# A fitted model's guesses for known or invented materials (not first-principles results)

formula & space group & system & theory & remark & result \\
\hline
Bi$_{2}$Cu$_{2}$Sr$_{2}$O$_{7}$ & P2/c & at 300 K & ML-r2SCAN meta-GGA & - & isotopically pure lattice thermal conductivity 2.5 W/(m K) \\
amorphous silicon lanthanum yttrium oxynitride (La/(Si+La+Y) = 0.28, Y/(Si+La+Y) = 0.1, N/(N+O) = 0.22) & - & - & an ML model of a learned potential & - & density 4.1 g/cm³ \\
1L-MoTe$_{2}$/NbSe$_{2}$ & - & - & ML-r2SCAN+rVV10 & - & unrelaxed work of separation 0.3 J/m² \\
amorphous Ga0.8B0.2O1.5 on GaN & - & - & ML-r2SCAN with hybrid band edges & a learned potential made the glass; this method failed a lab check & electron barrier 0.9 eV \\
amorphous Sc$_{0.54}$Si$_{0.4}$Y$_{0.06}$O$_{1.7}$ & - & - & an ML model of a learned potential & - & density 3.3 g/cm³ \\
Ta$_{3}$Sn on top of c-BN (110) & - & - & ML-r2SCAN with HSE06 band edges & this method failed a lab check & electron barrier 3.1 eV \\
bilayer MoCdSeO$_{6}$ & - & - & ML-r2SCAN+rVV10 & this method failed a lab check & work of separation 0.51 J/m² \\
stranskiite (CuZn$_{2}$As$_{2}$O$_{8}$) & - & - & ML-r2SCAN and HSE06 & - & static permittivity 8 \\
Ti4NbCo4 & I4/m & - & ML-r2SCAN meta-GGA & without LO-TO splitting & top optical phonon 297 cm⁻¹ \\
RbI (100)/SrGd$_{2}$O$_{4}$ (100) stack & - & - & ML-r2SCAN+rVV10 with HSE06 band edges & 4f levels left out & valence offset (film less substrate) -0.4 eV \\
GaIn$_{2}$RuBa & P4/mmm & - & ML-r2SCAN meta-GGA & - & plasma frequency 2.9 eV \\
SrCa$_{2}$P$_{2}$O$_{8}$ & R$\bar{3}$m & - & ML-r2SCAN meta-GGA & - & hole mass 3 m_e \\
CaF$_{2}$ (111)/Y$_{2}$SiO$_{5}$ (20$\bar{1}$) stack & - & - & ML-r2SCAN+rVV10 with HSE06 band edges & - & valence offset (film less substrate) -2.6 eV \\
NpKH$_{2}$F$_{8}$ & P$\bar{1}$ & - & ML-r2SCAN+rVV10 & - & hole mass 36 m_e \\
InZnTlF$_{6}$ & Imma & - & ML-r2SCAN meta-GGA & - & mean electron mass 1.1 electron masses \\
A-site-ordered perovskite Ru$_{4}$Cu$_{3}$NdO$_{12}$ & - & neutral $\mathrm{v_{O}}$, O-rich & ML-r2SCAN+U & - & defect formation energy 3.8 eV \\
Mg3Ir & P63/mmc & (20-23) surface & ML-r2SCAN meta-GGA & - & surface energy 1.1 J/m² \\
Ce$_{3}$PaTl$_{3}$S$_{8}$ & R$\bar{3}$m & - & ML-r2SCAN+rVV10 & - & mean electron mass 9 electron masses \\
Ag$_{6}$La$_{2}$Ca & P6/mmm & - & ML-r2SCAN meta-GGA & - & plasma frequency 4.3 eV \\
InGaAs (25% In)/SiGe (34.375% Ge) heterostructure, (110) orientation, at the in-plane lattice constant of Ge & - & - & ML-HSE06 + SOC & this method failed a lab check & electron barrier from the first layer into the second 0.0 eV \\
ScLiKCl$_{5}$ & C2/c & - & ML-r2SCAN+rVV10 & - & mean electron mass 3 electron masses \\
LaSc$_{0.25}$In$_{0.75}$O$_{3}$/KTa$_{0.5}$Nb$_{0.5}$O$_{3}$ heterostructure, (001) orientation, at the in-plane lattice constant of SrSnO$_{3}$ & - & - & an ML model of a dielectric-dependent hybrid + SOC & this method failed a lab check & electron barrier from the first layer into the second -2.3 eV \\
SnAlGa & P2$_{1}$/m & - & ML-r2SCAN meta-GGA & - & plasma frequency 8.4 eV \\
Mg4Te3S & Pmn21 & (230) surface & ML-r2SCAN meta-GGA & - & surface energy 0.4 J/m² \\